| formula | symmetry | case | theory | remark | result |
|---|---|---|---|---|---|
| Ti2Pd3 deposited on AlN(000-1) | - | - | ML-r²SCAN | - | interfacial energy σ 1.95 J/m^2 |
| V9Ge2Sb | P-3c1 | (20-21) surface | ML-r²SCAN | - | surface energy γ 2.26 J/m^2 |
| amorphous Ga2Zr2O7 on 3C-SiC | - | - | ML-r²SCAN with hybrid band edges | a learned potential made the glass; this method failed a lab check | electron tunneling barrier 1.52 eV |
| K2Pt(IO3)6 | R-3 | (10-14) surface, from the bulk band edges | ML-HSE | - | ionisation energy 7.37 eV |
| ScYO2Te | I4mm | - | ML-r²SCAN | - | high-frequency dielectric constant 7.15 |
| RbPdPbBr5 | Cmcm | (001) surface | ML-r²SCAN+rVV10 | - | surface energy γ 0.23 J/m^2 |
| Na3(SeO4)F | I4/mcm | - | ML-r²SCAN | - | hole effective mass mh* 6.5 m_0 |
| Mg2Cd4SeS5 | P4bm | - | ML-r²SCAN+rVV10 | - | electron band mass 0.225 m_0 |
| TmBiO3 | R3c | - | ML-r²SCAN | - | bulk modulus B0 68 GPa |
| Hf5Ga3 deposited on SiGe(100) | - | - | ML-r²SCAN | - | interfacial energy σ 0.18 J/m^2 |
| amorphous Si56B44 oxynitride with 56% N | - | - | ML-r²SCAN+rVV10 | a learned potential made the glass | density 2.41 g/cm3 |
| NiPb2F6 | R3m | - | ML-r²SCAN+U and HSE06 | - | static dielectric constant κ 28.3 |